{"formula": "WAcO4Cl", "sg": "#12", "xc": "ML-r2SCAN meta-GGA", "F_vib including zero-point energy at 600 K [meV atom⁻¹]": -102}
{"formula": "Rb4MgBr6", "sg": "R-3c", "xc": "ML-r2SCAN+rVV10", "F_vib including zero-point energy at 600 K [meV atom⁻¹]": -253}
{"formula": "Zr3P2", "sg": "#127", "xc": "ML-r2SCAN meta-GGA", "F_vib including zero-point energy at 600 K [meV atom⁻¹]": -109}
{"formula": "Ga2TeSe4", "sg": "#87", "xc": "ML-r2SCAN+rVV10", "F_vib including zero-point energy at 600 K [meV atom⁻¹]": -184}
{"formula": "GaCaSbO", "sg": "#186", "xc": "ML-r2SCAN meta-GGA", "F_vib including zero-point energy at 600 K [meV atom⁻¹]": -137}
{"formula": "Ca2SbZrO6", "sg": "#146", "xc": "ML-r2SCAN meta-GGA", "F_vib including zero-point energy at 600 K [meV atom⁻¹]": -63}
{"formula": "Ga5AgTe4S4", "sg": "#111", "xc": "ML-r2SCAN meta-GGA", "F_vib including zero-point energy at 600 K [meV atom⁻¹]": -174}
{"formula": "CIBr", "sg": "#62", "xc": "ML-r2SCAN+rVV10", "F_vib including zero-point energy at 600 K [meV atom⁻¹]": -172}
{"formula": "LaSrSbO5", "sg": "#152", "xc": "ML-r2SCAN meta-GGA", "F_vib including zero-point energy at 600 K [meV atom⁻¹]": -74}
{"formula": "YHO", "sg": "#216", "xc": "ML-r2SCAN meta-GGA", "F_vib including zero-point energy at 600 K [meV atom⁻¹]": 16}
{"formula": "TiBa10Se8O4", "sg": "#2", "xc": "ML-r2SCAN+rVV10", "F_vib including zero-point energy at 600 K [meV atom⁻¹]": -199}
{"formula": "SmRb3Sb2", "sg": "#173", "xc": "ML-r2SCAN+rVV10", "F_vib including zero-point energy at 600 K [meV atom⁻¹]": -282}
{"formula": "GdZn2O5", "sg": "Pbam", "xc": "ML-r2SCAN+U", "F_vib including zero-point energy at 600 K [meV atom⁻¹]": -65}
{"formula": "CrTiF6", "sg": "P-1", "xc": "ML-r2SCAN+U", "F_vib including zero-point energy at 600 K [meV atom⁻¹]": -64}
{"formula": "InO2", "sg": "C2/c", "xc": "ML-r2SCAN+U", "F_vib including zero-point energy at 600 K [meV atom⁻¹]": -54}
{"formula": "HfRhBi", "sg": "F-43m", "xc": "ML-r2SCAN meta-GGA", "F_vib including zero-point energy at 600 K [meV atom⁻¹]": -188}
{"formula": "MnAlO5B", "sg": "#36", "xc": "ML-r2SCAN+U", "F_vib including zero-point energy at 600 K [meV atom⁻¹]": 27}
{"formula": "Sr4OBr6", "sg": "P63mc", "xc": "ML-r2SCAN+rVV10", "F_vib including zero-point energy at 600 K [meV atom⁻¹]": -210}
{"formula": "AlYSi", "sg": "#62", "xc": "ML-r2SCAN meta-GGA", "F_vib including zero-point energy at 600 K [meV atom⁻¹]": -108}
{"formula": "Si2Ni4GeC", "sg": "#123", "xc": "ML-r2SCAN meta-GGA", "F_vib including zero-point energy at 600 K [meV atom⁻¹]": -93}
{"formula": "V2TiO7", "sg": "#205", "xc": "ML-r2SCAN meta-GGA", "F_vib including zero-point energy at 600 K [meV atom⁻¹]": -44}
{"formula": "Hf5AlN4", "sg": "I4/m", "xc": "ML-r2SCAN meta-GGA", "F_vib including zero-point energy at 600 K [meV atom⁻¹]": -79}
{"formula": "PdLiCl6", "sg": "#15", "xc": "ML-r2SCAN+U+rVV10", "F_vib including zero-point energy at 600 K [meV atom⁻¹]": -143}
{"formula": "PuS2", "sg": "#164", "xc": "ML-r2SCAN+rVV10", "F_vib including zero-point energy at 600 K [meV atom⁻¹]": -154}